ML estimates for possibly hypothetical materials

[ML-PBEsol + SOC] monoclinic Ti2Ge2BiIr2 (space group P21/m, No. 11): phonon-limited resistivity at 300 K = 76 μΩ cm
[ML-r2SCAN+rVV10] orthorhombic Tl2BiAsO6 (space group Pmmn, No. 59): bulk modulus = 51 GPa
[ML-r2SCAN] tetragonal SrAgTeF (space group P4/nmm, No. 129), (100) facet, from the bulk band edges: ionization energy = 4.1 eV
[ML-r2SCAN with HSE06 band edges] Pt3In contact on O-terminated diamond(111) (remark: this method failed a lab check): electron barrier = 3.7 eV